{"formula": "GeSb2Te4(0001)/BeF2(10-10)", "xc": "ML-r2SCAN+rVV10 with HSE06 band edges", "hole barrier from GeSb2Te4 into BeF2 [eV]": 7.01}
{"formula": "Y2Cr6Fe6Co6P9", "sg": "P4/mmm", "xc": "ML-r2SCAN", "predicted band gap Eg [eV]": 0.00}
{"formula": "BaMoO3(100) on top of Pb2O3(10-1)", "xc": "ML-r2SCAN+rVV10 with HSE06 band edges", "remark": "this method failed a lab check", "barrier height ΦBn [eV]": 0.37}
{"formula": "Pd", "sg": "I4/mmm", "case": "dilute Ba impurity", "xc": "ML-r2SCAN", "solution energy referenced to the solute's elemental chemical potential [eV]": 0.38}
{"formula": "LaBa3Ru4O12", "sg": "Im-3", "case": "neutral ruthenium-site vacancy, Ru-rich chemical potentials", "xc": "ML-r2SCAN", "E_form [eV]": 0.59}
{"formula": "WCuSi2 (10-1)", "sg": "C2/m", "xc": "ML-r2SCAN", "surface formation energy [J m-2]": 1.83}
{"formula": "LuAlTe2Se", "sg": "Pnma", "xc": "ML-r2SCAN", "G-modulus [GPa]": 19.9}
{"formula": "CaInBiO4", "sg": "Ima2", "case": "indium–calcium anti-site defect pair, charge: 0", "xc": "ML-r2SCAN", "antisite pair formation energy (nearby sites) [eV]": 0.33}
{"formula": "InAlP2(001) with a Zr2Ag overlayer", "xc": "ML-r2SCAN with HSE06 band edges", "remark": "this method failed a lab check", "barrier height ΦBn [eV]": 0.92}
{"formula": "Cd5Co2Pt3Cl2O13", "sg": "P21/m", "xc": "ML-r2SCAN+U", "heat of formation [eV per atom]": -1.13}
{"formula": "AgIn3Sb2S2", "sg": "P-4m2", "case": "interstitial H", "xc": "an ML model of the study of a defect (r2SCAN+rVV10, against HSE06's band edges)", "remark": "further charges may be stable", "mid-gap defect formation energy in the most favourable chemical-potential limit [eV]": 1.08}
{"formula": "monolayer HfSe2 on Tl(10-10)", "xc": "ML-r2SCAN+rVV10", "work of separation without relaxation [J m-2]": 0.48}